Estimated by a model fitted to DFT

orthorhombic SrGd2O4(001) grown on cubic BeS(110) / ML-estimated r2SCAN+rVV10 / interfacial work of separation: 1.16 J/m^2
hexagonal Nb3S4(10-10) grown on D03 Fe3Si(111) / ML-estimated r2SCAN+rVV10 / interfacial work of separation: 2.45 J/m^2
face-centered cubic Pt(110) grown on tetragonal Mo5Ge3(110) / ML-estimated r2SCAN+rVV10 / interfacial work of separation: 4.47 J/m^2
cubic Li2AgSb(110) grown on orthorhombic CsS(101) / ML-estimated r2SCAN+rVV10 / interfacial work of separation: 0.54 J/m^2
Pnnm PtGe2(101) on P21/c Pt5Se4(001) / ML-estimated r2SCAN+rVV10 / interfacial work of separation: 1.33 J/m^2
film of Pd(001) on SrVO3(110) (cubic perovskite type) / ML-estimated r2SCAN+rVV10 (remark: this method has passed no lab check, and failed one on pairs that react) / interfacial work of separation: 1.39 J/m^2
Bi(0001) on HfSi(111) (FeB structure) / ML-estimated r2SCAN+rVV10 (remark: this method has passed no lab check, and failed one on pairs that react) / interfacial work of separation: 0.91 J/m^2
C2/m TaSb2(001) on P63/mmc LaSeF(0001) / ML-estimated r2SCAN+rVV10 (remark: this method failed a lab check: work of separation) / interfacial work of separation: 0.65 J/m^2
Pm-3m HoHg(110) on Cmcm CaPtO3(010) / ML-estimated r2SCAN+rVV10 (remark: this method failed a lab check: work of separation) / interfacial work of separation: 4.64 J/m^2
Pm-3m PdCu3(110) on Pm-3m SrZrO3(110) / ML-estimated r2SCAN+rVV10 (remark: this method failed a lab check: work of separation) / interfacial work of separation: 1.28 J/m^2
scheelite-type CaWO4(101) grown on t-ZrO2(001) / ML-estimated r2SCAN+rVV10 / interfacial work of separation: 1.19 J/m^2
R-3m MoB2(01-12) on Fd-3m LaPt2(110) / ML-estimated r2SCAN+rVV10 / interfacial work of separation: 3.06 J/m^2